{"compound": "ScCo2In2", "space_group": "I4/mmm, tetragonal", "system": "(001) face", "method": "ML-DFT-r2SCAN", "work function [eV]": 3.8}
{"compound": "ZrZn3Si2Pd5", "space_group": "P-3m1, trigonal", "system": "(10-10) face", "method": "ML-DFT-r2SCAN", "work function [eV]": 4.5}
{"compound": "Sc3FeO", "space_group": "Pm-3m", "system": "(110) surface", "method": "ML-r2SCAN+rVV10", "work function [eV]": 3.0}
{"compound": "ZrRuIrSi", "space_group": "Pmmm, orthorhombic", "system": "(011) face", "method": "ML-DFT-r2SCAN", "work function [eV]": 4.2}
{"compound": "Co4Ni", "space_group": "P21/m, monoclinic", "system": "(10-3) face", "method": "ML-DFT-r2SCAN", "work function [eV]": 4.9}
{"compound": "BiPdSi", "space_group": "P213, cubic", "system": "(201) face", "method": "ML-DFT-r2SCAN", "work function [eV]": 4.4}
{"compound": "Ca2CoRu3Si4", "space_group": "P-4m2, tetragonal", "system": "(201) face", "method": "ML-DFT-r2SCAN", "work function [eV]": 3.9}
{"compound": "Hf2OsIr", "space_group": "Fm-3m", "system": "(211) surface", "method": "ML-r2SCAN+rVV10", "work function [eV]": 3.9}
{"compound": "CoPdH3", "space_group": "Pm-3m, cubic", "system": "(110) face", "method": "ML-DFT-r2SCAN", "work function [eV]": 4.8}
{"compound": "SbSn9", "space_group": "I-4, tetragonal", "system": "(100) face", "method": "ML-DFT-r2SCAN", "work function [eV]": 4.4}
{"compound": "Mn2ZnGa", "space_group": "I4/mmm, tetragonal", "system": "(100) face", "method": "ML-DFT-r2SCAN", "work function [eV]": 4.4}
{"compound": "Pd3Sn", "space_group": "Pm-3m, cubic", "system": "(310) face", "method": "ML-r2SCAN+rVV10", "work function [eV]": 4.6}
{"compound": "BaSrAgSn", "space_group": "F-43m, cubic", "system": "(100) face", "method": "ML-DFT-r2SCAN", "work function [eV]": 2.7}
{"compound": "MnSbTe", "space_group": "P21/c, monoclinic", "system": "(111) face", "method": "ML-r2SCAN+rVV10", "work function [eV]": 4.7}
{"compound": "InFe8", "space_group": "I4/mmm", "system": "(110) surface", "method": "ML-DFT-r2SCAN", "work function [eV]": 4.6}
{"compound": "CaTmIn6", "space_group": "P4/mmm", "system": "(113) surface", "method": "ML-DFT-r2SCAN", "work function [eV]": 3.8}